Estimates for ideal, clean interfaces

Crystal & Method & Remark & Work of separation per unit area [J m-2] \\
\hline
Imm2 Cu2SnTe3(010) on P42/nmc HfO2(001) & ML-estimated r2SCAN+rVV10 & this method failed a lab check: work of separation & 0.28 \\
CoSi2(111)/Na2O(111) & ML-estimated r2SCAN+rVV10 & this method failed a lab check: work of separation & 1.18 \\
Fm-3m Ac(111) on F-43m InP(110) & ML-estimated r2SCAN+rVV10 & this method failed a lab check: work of separation & 1.74 \\
CuAl2(211)/CeO2(111) & ML-estimated r2SCAN+rVV10 & this method failed a lab check: work of separation & 1.74 \\
I4/mmm Gd2BiO2(001) on Pna21 MgGeN2(100) & ML-estimated r2SCAN+rVV10 & this method failed a lab check: work of separation & 2.52 \\
Mo(111)/Ta2Si(112) & ML-estimated r2SCAN+rVV10 & - & 4.89 \\
Fm-3m Rh(111) on P3121 BaZnO2(0001) & ML-estimated r2SCAN+rVV10 & this method failed a lab check: work of separation & 1.12 \\
Ta2AlC(0001)/Ni3Si(111) & ML-estimated r2SCAN+rVV10 & - & 5.38 \\